Estimates for ideal, clean interfaces

YSi(111) grown on Al(111) was studied in estimated r2SCAN+rVV10, where its work of separation equals 1.78 J/m².

Within estimated r2SCAN+rVV10, CaTi2O4(010) grown on Mo2C(010) is found to have a work of separation of 2.85 J/m².

Within estimated r2SCAN+rVV10, VNi3(101) grown on GaS(0001) (remark: this method failed a lab check: work of separation) is found to have a work of separation of 1.57 J/m².

Within estimated r2SCAN+rVV10, I-42d CaGeN2(101) on R-3c LaAlO3(0001) is found to have a work of separation of 1.96 J/m².